Wherever a method is named below, the value is a machine-learned estimate of what it would give, not a calculation or measurement. Some random noise has been added.

Turning to one B atom in an interstitial position with substitutional La on the Si site as its nearest neighbour in SiGe (F-43m), the estimated HSE06 binding energy (separated minus paired, all defects neutral) amounts to 2.8 eV.
For a system consisting of interstitial Ta at the interface of Ag3Sb on Si(111) (remark: an idealized interface), the estimated r2SCAN energy of segregation (dopant at the optimal interface site minus dopant in the semiconductor) is about -2.2 eV.
The estimated r2SCAN+rVV10 prediction for the relaxed work of separation (cost per unit area of detaching the film, with the impurity on the more favourable face) of an interface holding Cl at 0.87 monolayer coverage between Au(111) and rock salt-type NaF(001) (remark: this method failed a lab check: a work of adhesion's change between two substrates) is 0.5 J/m².
Using estimated r2SCAN, we find that the segregation energy per atom (most stable interface position minus a position inside the semiconductor) for substitutional As sitting between the Nb3Ga2 film and the Si(110) surface (remark: an idealized interface) is about -0.9 eV.
According to estimated HSE06, the neutral-state binding energy for a complex of S on the N sublattice and substitutional Ag on the Ga site at nearest-neighbour separation in wurtzite GaN equals 3.34 eV.
For reference, the estimated HSE06 interstitial trapping energy for the Cl interstitial held at a vacancy with four As on neighbouring lattice sites in silicon (remark: all defects neutral) is about 1.1 eV.
For an interface between ZrGe2 and Ge(110) containing N at a site normally held by Ge (remark: an idealized interface), we find the estimated r2SCAN segregation energy (minimum dopant energy over interface sites minus its energy within the semiconductor) to be -2.4 eV.
Estimated HSE06 | one Cu atom in an interstitial position held at a dopant-vacancy complex of composition B2V in silicon (remark: all defects neutral) | interstitial trapping energy | about 3.0 eV
With estimated r2SCAN, the energy of segregation (dopant at the optimal interface site minus dopant in the semiconductor) for Zn occupying one Si site located at the Si(110)/PdSn3 (relaxed from COD 1536193) boundary (remark: an idealized interface) is about -1.6 eV.
For one S atom in place of a host Si atom in the interfacial region of Sc3Si5 (AlB2 type with ordered vacancies)/SiGe(110) (remark: an idealized interface), estimated r2SCAN gives the segregation energy (dopant energy at the best interface site minus that inside the semiconductor) as -3.12 eV.
The estimated r2SCAN+rVV10 value of the work of separation after relaxation for a film of Na(110) on TiO2-ended cubic perovskite-type SrTiO3(001) with B at 13.2 atoms per nm² at the interface (remark: this method failed a lab check: a work of adhesion's change between two substrates) is about 1.02 J/m².
